Surrogate-model predictions

According to ML-estimated HSE06, the Fe_Zr substitutional defect next to Nb at a site normally held by Zr in monoclinic ZrO2 has a neutral-state association energy of 2.82 eV.

According to surrogate hybrid DFT (HSE06), a pair made of substitutional gallium on the silicon site and substitutional vanadium on the carbon site in 4H-carborundum has an association energy (EF at midgap, positive if bound) of 1 eV.